Surrogate-model predictions

Crystal  Space group  Case  Method  Result
fluorite CaF2  -  Au in interstitial configuration with charge +1  ML-predicted HSE06  hopping barrier for long-range diffusion 1.26 eV
YOF  R-3m  Cr(i)(+2), rhombohedral  surrogate HSE06  energy barrier for diffusion (excluding formation) 1.99 eV
rutile SnO2  -  -2 state of the S interstitial  ML-predicted r2SCAN  migration barrier 0.55 eV
SiC  F-43m  Co_i(+1), 3C  ML-r2SCAN  kinetic barrier to long-range diffusion 2.74 eV
monoclinic zirconia  P2_1/c  vanadium diffusing interstitially, q=+4  surrogate r2SCAN  migration barrier 2.2 eV
Sc2O3  Ia-3  interstitial tantalum diffusion, bixbyite, charge +2  ML-estimated HSE06  migration energy 2.47 eV
AlAs  F-43m  Au migration by the interstitial mechanism, zinc-blende, charge -1  estimated r2SCAN  migration barrier 0.7 eV
MgO  -  Re_Mg-V_Mg pair [-1], rock-salt  ML-predicted r2SCAN  diffusion barrier 3 eV
C  -  Zn interstitial [+2], diamond-cubic  surrogate r2SCAN  energy barrier for diffusion (excluding formation) 1.23 eV
ZnSe  F-43m  In migration by the vacancy mechanism, zinc-blende, on Zn's site, paired with a vacancy of Zn, charge -1  estimated HSE06  migration enthalpy 1.57 eV
GeO2  P3121  Se_O–V_O complex, q = 0, α-quartz  surrogate HSE06  kinetic barrier to long-range diffusion 3.95 eV
TiO2  I41/amd  interstitial F atom [-1], anatase  estimated HSE06  migration barrier 0.53 eV